# Surrogate-model predictions for known or invented materials

| Crystal | Functional | Remark | Conduction offset (film less substrate) [eV] |
|---|---|---|---|
| Ba3Nb2O8(01-15) on a SrGa4O7(100) substrate | ML-r²SCAN+rVV10 with HSE06 band edges | - | 1.5 |
| KSmS2(10-14) on an YN(100) substrate | ML-r²SCAN+rVV10 with HSE06 band edges | 4f levels left out | 0.8 |
| Bi2Te3(0001) on a CaGeN2(110) substrate, coincidence cell 2 | ML-r²SCAN+rVV10 with HSE06 band edges | - | -3.6 |
| P-3m1 CaZn2As2(0001) on I41/amd NbBO4(100) | ML-r²SCAN+rVV10 with HSE06 band edges | - | 0.8 |
| Te2SO7(010) on a Th3N4(0001) substrate | ML-r²SCAN+rVV10 with HSE06 band edges | - | -1.5 |
| C2/m BiSe2(10-1) on Fd-3m Si(111), fit 2 | ML-r²SCAN+rVV10 with HSE06 band edges | - | -0.2 |
| SrTe(100) on a RbSmSe2(10-11) substrate | ML-r²SCAN+rVV10 with HSE06 band edges | 4f levels left out | 0.5 |
| GaP(110) on an orthorhombic BaTiO3(010) substrate, coincidence cell 2 | ML-r²SCAN+rVV10 with HSE06 band edges | - | 1.8 |